These calculated values have been blurred a little, so none is exact

MgO, Ca on Mg moving with a neighbouring V_Mg with charge -2, rock-salt; approximate HSE06; migration barrier (in all three dimensions) 2.16 eV
ZrSiO4, W_i(+2), zircon-type, unpaired electrons: 2; approximate r2SCAN (remark: If the spin changes on the way, to 0 unpaired electrons, the barrier in r2SCAN could be as low as 0.99 eV; If the spin changes on the way, to 0 unpaired electrons, the barrier in HSE06 could be as low as 1.05 eV); energy barrier for diffusion (excluding formation) (along [0 0 1]) 1.19 eV
WSe2 (P63/mmc), Au(i) [+1], bulk 2H; approximate r2SCAN (remark: r2SCAN's barrier changed by -0.12 eV from the smaller supercell to the larger, so it may not be converged in the cell's size); rate-limiting migration barrier (within the (0 0 1) plane) 0.64 eV
Si2N2O (Cmc21), interstitially diffusing Cu in the +1 charge state, orthorhombic; approximate r2SCAN; migration barrier (along [0 0 1]) 0.2 eV
Hf0.5Zr0.5O2 in hafnia's polar orthorhombic form, with Hf and Zr in alternate (001) planes, F atom at an interstitial site, q = -1; approximate r2SCAN; migration barrier (along [0 0 1]) 0.35 eV
Ga2O3 (C2/m), Sc_Ga + V_Ga complex in the -3 charge state, β-phase; approximate r2SCAN (remark: r2SCAN's barrier changed by -0.47 eV from the smaller supercell to the larger, so it may not be converged in the cell's size); migration enthalpy (along [0 1 0]) 2.08 eV
wurtzite ZnO, Ge_i with charge +4; approximate r2SCAN (remark: In r2SCAN a form with the displaced host atom further from the guest, or the host further rearranged, lies up to 0.5 eV below the lowest compact form); hopping barrier for long-range diffusion (within the (0 0 1) plane) 1.4 eV
BAs, S substituting As and migrating via a As vacancy with charge 0, zinc-blende; approximate HSE06 (remark: In r2SCAN the search met a form with two or more host atoms on other elements' sites, 4.0 eV under the path's top; The program warned of excitonic_instability at the lowest form or on the highest hop, so an electronic state may not be the lowest; At the highest saddle the closed shell isn't the lowest electronic state); rate-limiting migration barrier (in all three dimensions) 6 eV
rock-salt TaC, B(C) diffusing via V(C); approximate r2SCAN; migration enthalpy (in all three dimensions) 3.84 eV
GaAs (F-43m), diffusing Pt interstitials in charge state 0, zinc-blende; approximate HSE06; rate-limiting migration barrier (in all three dimensions) 0.42 eV
anatase TiO2, +3 state of mobile interstitial Fe, unpaired electrons: 5; approximate r2SCAN; diffusion barrier (in all three dimensions) 0.82 eV
Pt (Fm-3m), B interstitial, fcc; approximate r2SCAN; hopping barrier for long-range diffusion (in all three dimensions) 0.97 eV
tetragonal ZrO2, F substituting O and migrating via a O vacancy in charge state +1; approximate r2SCAN (remark: At the highest saddle the closed shell isn't the lowest electronic state); rate-limiting migration barrier (within the (0 0 1) plane) 1.75 eV
polar orthorhombic HfO2, interstitially diffusing Cu in charge state +1; approximate r2SCAN; migration barrier (along [0 0 1]) 0.63 eV
Al2O3 (R-3c), substitutional C on the O sublattice diffusing with a O vacancy [-2], corundum; approximate HSE06 (remark: At the highest saddle the closed shell isn't the lowest electronic state); kinetic barrier to long-range diffusion (in all three dimensions) 4.66 eV
TiN, Pt on Ti moving with a neighbouring V_Ti, rock-salt; approximate r2SCAN; kinetic barrier to long-range diffusion (in all three dimensions) 3.67 eV